Estimates from a network trained on simulations for possibly hypothetical materials

ML-DFT-HSE06 run on magnesium chromium rhodium oxide MgCrRhO4 (space group Imma), (031) surface, from the bulk band edges finished: IP = 5.40 eV
ML-DFT-HSE06 run on ScAuSi (space group F-43m), (110) surface, from the bulk band edges finished: IP = 4.22 eV
ML-DFT-r2SCAN run on Na6Ge2Se7 (space group C2/c), (11-2) surface, from the bulk band edges finished: IP = 5.09 eV
ML-r2SCAN+U run on Pb2HfO4 (space group R-3m), (01-12) surface, from the bulk band edges finished: IP = 5.13 eV
ML-DFT-r2SCAN run on actinium titanium oxide Ac2Ti4O11 (space group C2/m), (201) surface, from the bulk band edges finished: IP = 6.75 eV
ML-DFT-r2SCAN run on BaCa2BeSi2O8 (space group P-3), (0001) surface, from the bulk band edges finished: IP = 6.06 eV
ML-DFT-r2SCAN run on zinc fluorogermanate (space group R-3), (0001) surface, from the bulk band edges finished: IP = 11.05 eV
ML-r2SCAN+rVV10 run on NiCo2MnNb2O9 (space group P-3), (10-10) surface, from the bulk band edges finished: IP = 5.27 eV
ML-r2SCAN+rVV10 run on potassium erbium selenide KErSe2 (space group R-3m), (10-11) surface, from the bulk band edges (remark: 4f levels left out) finished: IP = 4.59 eV
ML-r2SCAN+rVV10 run on Ba3PdW7Se18O (space group Immm), (010) surface, from the bulk band edges finished: IP = 4.87 eV
ML-r2SCAN+rVV10 run on Ga2GeS (space group Pna21), (010) surface, from the bulk band edges finished: IP = 5.17 eV
ML-DFT-r2SCAN run on (O2)Bi2F6 (space group Cmce), (221) surface, from the bulk band edges finished: IP = 7.97 eV